# Neural-network predictions (not first-principles results)

[ML-r2SCAN meta-GGA] ScGe deposited on GaN(10-10): interfacial energy = 0.40 J/m2
[ML-r²SCAN with HSE06 band edges] NbVSb2O10 (space group Pccm, #49), Pb(V), in the growth that favours it most (remark: further charges may be stable): formation energy with the Fermi level at midgap = 3.02 eV
[ML-r2SCAN meta-GGA] PdSb deposited on c-BN(001): interfacial energy = 4.96 J/m2
[ML-r2SCAN meta-GGA] ordered ZrAs0.5Sb0.5 (space group P63/mmc, #194): orientation-averaged linear expansion coefficient α(300 K) = 8.6 ppm/°C
[ML-r2SCAN meta-GGA] Zr4Ni2Ga5 (space group P2/m, #10): predicted energy gap = 0.00 eV
[ML-r²SCAN+U] KNiPO4 (space group Pbca, #61): predicted energy gap = 3.84 eV
[ML-r²SCAN+rVV10 with HSE06 band edges] ScB2(0001)/InGaP2(100) [zincblende (110)] contact (remark: this method failed a lab check): Schottky barrier Φn = 0.72 eV
[ML-r²SCAN+rVV10] melt-quenched amorphous Mg0.53Ge0.47O1.47 (remark: a learned potential made the glass): dens. = 3.96 g/cm³